Estimates, from a fitted model

Columns: ML-estimated Young's modulus [GPa]; ML-estimated bulk modulus [GPa]
Co1.8Cu0.5Sn0.5: 190 167
Ti0.43Ta0.57B: 512 263
BaC4HfTaTi: 230 149
La3Mg: 40 29.8
Ti0.8W0.2C: 502 271
Zr2.1Ag2Sn0.9: 130 112
Al0.25Pt3.75 (Pm-3m): 170 281
Ti0.63W0.37C: 521 300